Estimated by a model fitted to DFT

* P-6m2 WC(10-10) on Pnma Ru2Si(010): ML-estimated r2SCAN+rVV10 ideal work of separation (W_sep) 4.9 J/m²
* film of monoclinic NbSb2 (10-1) on cubic NiMnSb (111): ML-estimated r2SCAN+rVV10 ideal work of separation (W_sep) 2.1 J/m²
* Fm-3m ErAs(100) on P42/mnm RuO2(101): ML-estimated r2SCAN+rVV10 ideal work of separation (W_sep) 1.9 J/m²
* film of hexagonal Ti (10-10) on cubic PtAl (100): ML-estimated r2SCAN+rVV10 ideal work of separation (W_sep) 3.9 J/m²
* film of trigonal Co2AlSi2 (11-20) on cubic PbTe (110): ML-estimated r2SCAN+rVV10 (remark: this method failed a lab check: work of separation) ideal work of separation (W_sep) 1.2 J/m²
* film of cubic HfB12 (111) on tetragonal SnO (001): ML-estimated r2SCAN+rVV10 (remark: this method failed a lab check: work of separation) ideal work of separation (W_sep) 1.3 J/m²
* I4/mmm In(101) on P63/mmc CuScO2(10-10): ML-estimated r2SCAN+rVV10 (remark: this method failed a lab check: work of separation) ideal work of separation (W_sep) 0.6 J/m²
* P63/mmc Ru(0001) on F-43m LiZnP(110): ML-estimated r2SCAN+rVV10 (remark: this method failed a lab check: work of separation) ideal work of separation (W_sep) 2.6 J/m²
* Fm-3m Al(100) on Cmcm ZrTe5(010): ML-estimated r2SCAN+rVV10 ideal work of separation (W_sep) 0.4 J/m²
* Pnnm Ti2Se(010) on I4/m Ti4O5(101): ML-estimated r2SCAN+rVV10 ideal work of separation (W_sep) 3.1 J/m²
* I4/mcm CoSn2(101) on Fm-3m Al(111): ML-estimated r2SCAN+rVV10 ideal work of separation (W_sep) 1.5 J/m²
* film of monoclinic Ti8Se3 (001) on cubic AlP (110): ML-estimated r2SCAN+rVV10 (remark: this method failed a lab check: work of separation) ideal work of separation (W_sep) 2 J/m²